Machine-learning estimates, not calculations

1. cubic ErAuSn(110)/cubic BeS(110) interface: ML-predicted r²SCAN+rVV10 work of separation 1.11 J m-2